Mg7 O9 Ru2 (P-31m, trigonal) | ML-r2SCAN + SOC | r2SCAN gap with the coupling: 1.57 eV